Estimates from a network trained on simulations for real and hypothetical materials (not simulated directly):

According to ML-r2SCAN+rVV10, VS (P4/nmm) has a 13 component of the elastic stiffness tensor in Voigt notation of 19 GPa. At the ML-r²SCAN level, Sr3MoO6 (C2/m) shows a 13 component of the elastic stiffness tensor in Voigt notation of 89 GPa. According to ML-r²SCAN, the barium tin ruthenium oxide Ba4SnRu3O12 (R-3m, rhombohedral) has a 13 component of the elastic stiffness tensor in Voigt notation of 76 GPa. According to ML-r2SCAN+rVV10, Ba5AcZn3As6 (C2/m) has a 13 component of the elastic stiffness tensor in Voigt notation of 26 GPa. According to ML-r²SCAN, EuY3Zn8Au (Amm2) has a 13 component of the elastic stiffness tensor in Voigt notation of 48 GPa. According to ML-r²SCAN, the Zr-Al-Sn compound Zr2AlSn2 (P4/mbm, tetragonal) has a 13 component of the elastic stiffness tensor in Voigt notation of 72 GPa. According to ML-r²SCAN, the niobium manganese silicide Nb2MnSi6 (C222, orthorhombic) has a 13 component of the elastic stiffness tensor in Voigt notation of 76 GPa. According to ML-r²SCAN, the Ta-Co-Al compound Ta6CoAl2 (P-62m, hexagonal) has a 13 component of the elastic stiffness tensor in Voigt notation of 141 GPa. At the ML-r2SCAN+rVV10 level, Ca6Eu3Be6Sb4P14 (P4/mmm) shows a 13 component of the elastic stiffness tensor in Voigt notation of 30 GPa. At the ML-r²SCAN level, the In-Ag compound In3Ag2 (I4/mmm, tetragonal) shows a 13 component of the elastic stiffness tensor in Voigt notation of 52 GPa. At the ML-r²SCAN level, the barium magnesium germanide BaMgGe (Pnma, orthorhombic) shows a 13 component of the elastic stiffness tensor in Voigt notation of 20 GPa. At the ML-r²SCAN level, the lithium lanthanum yttrium telluride Li2LaYTe4 (P2/m, monoclinic) shows a 13 component of the elastic stiffness tensor in Voigt notation of 22 GPa. At the ML-r2SCAN+U level, the zinc manganese oxide ZnMn4O8 (R-3m, rhombohedral) shows a 13 component of the elastic stiffness tensor in Voigt notation of 39 GPa. According to ML-r²SCAN, the La-Mg-Pd-Zn compound LaMgPdZn2 (Imm2, orthorhombic) has a 13 component of the elastic stiffness tensor in Voigt notation of 63 GPa. According to ML-r²SCAN, ordered NiTe0.5S0.5 (Cmm2, orthorhombic) has a 13 component of the elastic stiffness tensor in Voigt notation of 32 GPa. According to ML-r2SCAN+rVV10, Cd3Se2 (R-3m) has a 13 component of the elastic stiffness tensor in Voigt notation of 28 GPa.